Estimates from a network trained on simulations

We ran ML-RPBE on the (311) surface of LaRuAl4 (Pmma) and found that its hydrogen adsorption energy calculated with the RPBE functional is -0.64 eV.
We ran ML-hybrid DFT (HSE06) on amorphous Si₀.₅₆Ti₀.₃₆Sr₀.₀₈OxNy (N/(N+O) = 0.36) (remark: a learned potential made the glass) and found that its estimated electronic band gap taking tail states into account is 3.09 eV.